| formula | method | grain-boundary segregation free energy ΔG_seg [eV] |
|---|---|---|
| C impurity in HCP Co at T = 750 K | ML-r2SCAN | -0.55 |
| Mn solute in Ti at 700 K | ML-r2SCAN | -0.17 |